Surrogate-model predictions

At the ML-r2SCAN+rVV10 level, the Ba(110)–NiSi(011) interface (remark: this method has passed no lab check, and failed one on pairs that react) shows a W_sep of 2.28 J/m².
According to ML-r2SCAN+rVV10, Fm-3m Co2MnSi(110) on Cmcm YSi(010) has a W_sep of 2.61 J/m².
At the ML-r2SCAN+rVV10 level, the hexagonal GaN(10-10)/BaAl2Te4(100) interface shows a W_sep of 0.38 J/m².
At the ML-r2SCAN+rVV10 level, the LaMg3(110)/Nb3B2(110) interface shows a W_sep of 3.32 J/m².
According to ML-r2SCAN+rVV10, the TiSi2(010) [Fddd]/MnGa(001) interface has a W_sep of 3.15 J/m².
At the ML-r2SCAN+rVV10 level, the Co2B(101)/Bi2O2Se(101) interface (remark: this method failed a lab check: work of separation) shows a W_sep of 1.27 J/m².
According to ML-r2SCAN+rVV10, the Er(0001)/Nb3Au(100) interface has a W_sep of 3.38 J/m².
According to ML-r2SCAN+rVV10, Pm-3m LaPd3(110) on C2/c Al2Ge2O7(110) (remark: this method failed a lab check: work of separation) has a W_sep of 2.63 J/m².
According to ML-r2SCAN+rVV10, the TiSi(001)/Cr3C2(101) interface has a W_sep of 3.68 J/m².
According to ML-r2SCAN+rVV10, the PrHg(111)/BaCO3(100) interface (remark: this method failed a lab check: work of separation) has a W_sep of 1.02 J/m².
According to ML-r2SCAN+rVV10, P4/mmm MnIr(110) on P63/mmc K3Sb(10-10) (remark: this method failed a lab check: work of separation) has a W_sep of 1.22 J/m².
According to ML-r2SCAN+rVV10, the FeCo(110)/TaTe4(100) interface has a W_sep of 1.39 J/m².
At the ML-r2SCAN+rVV10 level, the Cr3C2(001)/PdGe(101) interface shows a W_sep of 3.3 J/m².
According to ML-r2SCAN+rVV10, the ErAs(100)/TiGe2(111) interface has a W_sep of 1.06 J/m².
According to ML-r2SCAN+rVV10, the Ni(001)–K-terminated KMgF3(001) interface (remark: this method failed a lab check: a work of adhesion's change between two substrates) has a W_sep of 0.36 J/m².
According to ML-r2SCAN+rVV10, the MoP(10-10)/Co2AlSi2(11-20) interface has a W_sep of 2.55 J/m².
According to ML-r2SCAN+rVV10, the Ti3AlN(110)/MnPd(001) interface has a W_sep of 4 J/m².
According to ML-r2SCAN+rVV10, the NbSb2(10-1)/Hf3Si2(110) interface has a W_sep of 3.4 J/m².
According to ML-r2SCAN+rVV10, the Nb3Ge(100)/Xe(111) interface (remark: this method failed a lab check: work of separation) has a W_sep of 0.24 J/m².
According to ML-r2SCAN+rVV10, the TaB2(10-11)/LaBi(100) interface has a W_sep of 1.52 J/m².
At the ML-r2SCAN+rVV10 level, Fd-3m LiZn(100) on P63/mmc BN(0001) (remark: this method failed a lab check: work of separation) shows a W_sep of 0.34 J/m².
According to ML-r2SCAN+rVV10, Pm-3m FeCo(110) on P-3m1 SrZn2P2(0001) (remark: this method failed a lab check: work of separation) has a W_sep of 2.33 J/m².
According to ML-r2SCAN+rVV10, R-3m Bi(01-12) on Fd-3m LuIr2(100) has a W_sep of 2.26 J/m².
According to ML-r2SCAN+rVV10, R-3m RbLaS2(10-14) on Pnma TlAgTe(101) has a W_sep of 0.48 J/m².
According to ML-r2SCAN+rVV10, P4/nmm TaMoN(001) on P-3m1 CaO2H2(0001) (remark: this method failed a lab check: work of separation) has a W_sep of 0.57 J/m².
At the ML-r2SCAN+rVV10 level, Pmn21 WTe2(001) on Pm-3m BaZrO3(110) (remark: this method failed a lab check: work of separation) shows a W_sep of 0.31 J/m².
According to ML-r2SCAN+rVV10, the V6Si5(011)/Ti2GaC(10-10) interface has a W_sep of 2.58 J/m².
According to ML-r2SCAN+rVV10, F-43m GaN(110) on P-3m1 SnS2(0001) has a W_sep of 0.39 J/m².
At the ML-r2SCAN+rVV10 level, the Ni3P(101)/LaSn3(110) interface shows a W_sep of 2.18 J/m².
According to ML-r2SCAN+rVV10, the Nb4O5(100)/HfN(100) interface has a W_sep of 3.33 J/m².
According to ML-r2SCAN+rVV10, the Ag2F(10-10)/Sr2Nb2O7(010) interface (remark: this method failed a lab check: work of separation) has a W_sep of 0.92 J/m².
According to ML-r2SCAN+rVV10, the Nb3Se4(10-10)/Si(111) interface (remark: this method failed a lab check: work of separation) has a W_sep of 1.8 J/m².